Estimated by a model fitted to DFT

Fd-3m YPt2(100) on Pnma Ru2Si(100)
functional: ML-r²SCAN+rVV10
ideal work of separation: 4.05 J m⁻²

film of hexagonal BaAgP (10$\bar{1}$0) on hexagonal BN (0001)
functional: ML-r²SCAN+rVV10
ideal work of separation: 0.29 J m⁻²

Fm-3m Th(111) on Pm-3m ScPd3(111)
functional: ML-r²SCAN+rVV10
ideal work of separation: 3.22 J m⁻²

film of hexagonal InN (11$\bar{2}$0) on cubic TaRuSb (110)
functional: ML-r²SCAN+rVV10
ideal work of separation: 2.43 J m⁻²

film of orthorhombic Zr$_{3}$AlN (001) on cubic Rb$_{2}$Se (110)
functional: ML-r²SCAN+rVV10
remark: this method failed a lab check: work of separation
ideal work of separation: 1.03 J m⁻²

film of cubic Cu (111) on monoclinic Sr$_{2}$Ru$_{3}$O$_{10}$ (100)
functional: ML-r²SCAN+rVV10
ideal work of separation: 1.5 J m⁻²

film of tetragonal NbRu (101) on tetragonal RbN$_{3}$ (001)
functional: ML-r²SCAN+rVV10
remark: this method failed a lab check: work of separation
ideal work of separation: 1.91 J m⁻²

film of tetragonal TiGa$_{3}$ (112) on tetragonal TiAl$_{3}$ (101)
functional: ML-r²SCAN+rVV10
ideal work of separation: 2.96 J m⁻²

film of cubic Pd (110) on hexagonal Sr (10$\bar{1}$1)
functional: ML-r²SCAN+rVV10
ideal work of separation: 3.17 J m⁻²

Cmcm NbB(001) on I-42d AgGaS2(110)
functional: ML-r²SCAN+rVV10
remark: this method failed a lab check: work of separation
ideal work of separation: 2.11 J m⁻²

film of cubic Cu (111) on orthorhombic Ni$_{3}$B (010)
functional: ML-r²SCAN+rVV10
ideal work of separation: 4.21 J m⁻²

Ir (001)/4H-type SiC (11$\bar{2}$0) interface
functional: ML-r²SCAN+rVV10
remark: this method failed its lab check
ideal work of separation: 4.17 J m⁻²

F-43m InAs(110) on Pnma NaMgF3(001)
functional: ML-r²SCAN+rVV10
ideal work of separation: 0.35 J m⁻²

I4/mmm WSi2(001) on I41/a BaWO4(001)
functional: ML-r²SCAN+rVV10
remark: this method failed a lab check: work of separation
ideal work of separation: 1.1 J m⁻²

CoAl(110) on ScPO4(100) (zircon structure)
functional: ML-r²SCAN+rVV10
remark: this method failed a lab check: a work of adhesion's change between two substrates
ideal work of separation: 0.62 J m⁻²

film of cubic Ac (100) on tetragonal FePd (001)
functional: ML-r²SCAN+rVV10
ideal work of separation: 3.08 J m⁻²

film of orthorhombic Ir$_{2}$Si (001) on hexagonal Ru (10$\bar{1}$0)
functional: ML-r²SCAN+rVV10
ideal work of separation: 4.47 J m⁻²

Pnma SrCO3(100) on R-3 ZnPtF6(01-12)
functional: ML-r²SCAN+rVV10
ideal work of separation: 0.77 J m⁻²

film of cubic InTe (100) on hexagonal Sc$_{2}$O$_{2}$S (0001)
functional: ML-r²SCAN+rVV10
remark: this method failed a lab check: work of separation
ideal work of separation: 0.33 J m⁻²

film of cubic ScPt (110) on orthorhombic CsS (010)
functional: ML-r²SCAN+rVV10
remark: this method failed a lab check: work of separation
ideal work of separation: 1.23 J m⁻²

film of cubic Sc$_{3}$InN (100) on cubic V$_{3}$Si (100)
functional: ML-r²SCAN+rVV10
ideal work of separation: 3.89 J m⁻²

film of tetragonal Sn (100) on cubic Al (110)
functional: ML-r²SCAN+rVV10
ideal work of separation: 1.25 J m⁻²

film of cubic YMg (111) on hexagonal Nb$_{2}$GaC (0001)
functional: ML-r²SCAN+rVV10
ideal work of separation: 2.94 J m⁻²

film of cubic LaH$_{2}$ (111) on hexagonal NiSb (0001)
functional: ML-r²SCAN+rVV10
ideal work of separation: 2.83 J m⁻²